# Neural-network predictions for known or invented materials

[ML-r2SCAN+rVV10] HgBeSe2 [Pna21], (110) surface: γ_surf = 0.43 J m-2